Neural-network predictions for real and hypothetical materials (not first-principles results):

Q: What does ML-r²SCAN give for ordered Hg₀.₂₅Cd₀.₇₅F₂ [P1̄]?
A: The hole effective mass m_h* is 5.1 m0.

Q: What does ML-HSE give for Ce12Te9P2N4 [C2/c]?
A: The estimated energy gap is 0.60 eV.